# Values estimated by a neural network for known or invented materials

Task: estimate the ML-DFT-r2SCAN result for Au12Cu5Ge5 in I4/mmm, no. 139.
Answer: plasma energy 5.16 eV